Properties predicted by machine learning for known or invented materials:

triclinic GdMo2O12Tl3 (P-1, no. 2)
functional: ML-DFT-r2SCAN
electron effective mass m*: 0.59 m₀

orthorhombic CaInNO (Pca2_1, no. 29)
functional: ML-DFT-r2SCAN
Tr(κL)/3 of the isotopically pure material at 300 K (BTE, r2SCAN functional): 14.4 W m-1 K-1

rhombohedral Ba7Bi3KSe3 (R3, no. 146)
functional: ML-r²SCANh
E_f: -1.65 eV per atom

film of Na(110) on Sn-terminated SrSnO3(010) (orthorhombic perovskite type)
functional: ML-r²SCAN+rVV10
remark: this method failed a lab check
W_sep: 1.76 J/m^2